1. Mg2Sn3Se8 (space group No. 13): ML-HSE06 hybrid DFT ε_∞ 7.66
2. SrBe2MoN4 (space group No. 31): ML-HSE06 hybrid DFT ε_∞ 5.52
3. BaSr2(PO4)2 (space group No. 148): ML-HSE06 hybrid DFT ε_∞ 2.88
4. VCdFeF9 (space group No. 2): ML-HSE06 hybrid DFT ε_∞ 2.47
5. CsPa3O8 (space group No. 15): ML-r2SCAN meta-GGA clamped-ion permittivity ε_∞ computed with the r2SCAN functional 4.35
6. TiSiTe6 (space group No. 12): ML-r2SCAN meta-GGA clamped-ion permittivity ε_∞ computed with the r2SCAN functional 19.6
7. BaLuCuTe2Se (space group No. 63): ML-r2SCAN meta-GGA clamped-ion permittivity ε_∞ computed with the r2SCAN functional 7.97
8. Ga2ThO4At2 (space group No. 2): ML-r2SCAN meta-GGA clamped-ion permittivity ε_∞ computed with the r2SCAN functional 4.90